These calculated values have been blurred a little, so none is exact

When the B$_\text{C}$-Va$_\text{Si}$ associate in 4H-SiC (space group P6$_3$mc) is calculated with approximate HSE06 (remark: B_C–v_Si(-1) can rearrange into a lower defect; B_C–v_Si(-2) can rearrange into a lower defect; B_C–v_Si can rearrange into a lower defect), the double acceptor level (−2/−1) above E$_v$ is 2.9 eV. When Mg on Hf's site next to Ti on Hf's site in HfO2 (space group Pca21) is calculated with approximate HSE06 (remark: Mg_Hf–Ti_Hf(-4) may not be converged), the transition level (−4/−3) above E$_v$ is 5.55 eV. When the Be$_\text{Ga}$-Be$_\text{Ga}$ associate in β-Ga$_2$O$_3$ is calculated with approximate HSE06, the acceptor level (−1/0) above E$_v$ is 1.32 eV. We ran approximate HSE06 on the La$_\text{Zr}$-Nb$_\text{Zr}$ associate in m-ZrO$_2$ and found that its donor level (0/+1) above E$_v$ is 0.74 eV.